Machine-learning estimates, not calculations

Formula; Symmetry; Case; Functional; Remark; Result
corundum (Al2O3); -; first-neighbour pair formed by Se substituting for O and an extra H atom between lattice sites; ML-estimated HSE06; -; neutral binding energy 0.11 eV
HfO2; Pca21; 1NN complex of the Na_i defect with the Sc-on-Hf substitution; ML-estimated HSE06; shallow levels aren't counted; +1/0 thermodynamic level below the CBM 5.58 eV
4H-SiC; -; Cl on C's site next to interstitial K; ML-estimated HSE06; -; binding energy of the +3 complex -0.61 eV